A fitted model's guesses for possibly hypothetical materials (not simulated directly).

CoPt/a-ZrO₂ by ML-r²SCAN (remark: a learned potential made the glass; this method failed a lab check) -> effective work function 4.82 eV
AlF₃(011̄2) (R3̄c) covered by InGaP₂(112) (P4̄m2) [zincblende (110)] by ML-r²SCAN+rVV10 with HSE06 band edges -> valence offset (film less substrate) 6.62 eV
Nb3Lu on amorphous HfSiO4 by ML-r²SCAN (remark: a learned potential made the glass) -> unrelaxed work of separation 2.56 J/m²
crystalline RuTc/a-ZrO₂ by ML-r²SCAN (remark: a learned potential made the glass; this method failed a lab check) -> effective work function 4.35 eV
MnIn2AgF13 (space group P21) by ML-HSE -> electronic permittivity 2.59
In0.125Al0.75Ga0.125N/Mg0.1875Zn0.8125O on Al0.3125Ga0.6875N(0001) by ML-HSE06 + SOC (remark: this method failed a lab check) -> hole barrier from the first layer into the second -0.34 eV
CaSi/AlGaN₂(0001̄) by ML-r²SCAN -> interface energy 0.94 J/m²
NbSe₂(0001) (P6₃/mmc)/BaSnO₃(110) (Pm3̄m) Schottky contact by ML-r²SCAN+rVV10 with HSE06 band edges (remark: this method failed a lab check) -> electron barrier 0.49 eV
CaNiGaSi (space group No. 160) by ML-r²SCAN -> plasma frequency 4.91 eV
W3MoTe8 (space group P-6m2) by ML-r²SCAN and r²SCAN+rVV10 -> static dielectric constant 15.3
K₂Si₃O₇ (space group No. 212), evaluated at temperature T = 300 K by ML-r²SCAN -> isotopically pure lattice thermal conductivity 2.06 W/(m K)
Al4SiO4 (space group Cmc21), interstitial Si, in the growth that favours it most by ML-r²SCAN with HSE06 band edges (remark: further charges may be stable) -> formation energy with Fermi level in mid gap 2.85 eV
Zn3Al2Ge3O12 (space group Ia-3d), (100) surface by ML-r²SCAN -> surface energy 1.54 J/m2
Y₂Pd₅Pt₅(201) slab (space group No. 47) by ML-r²SCAN -> work function 4.56 eV
amorphous silicon yttrium titanium oxide (Si₀.₆₃Y₀.₂₉Ti₀.₀₈O₁.₈₅₅) by an ML model of a learned potential -> density 3.16 g/cm³
fcc gold, dilute Sr solute by ML-r²SCAN -> heat of solution from its element -1.39 eV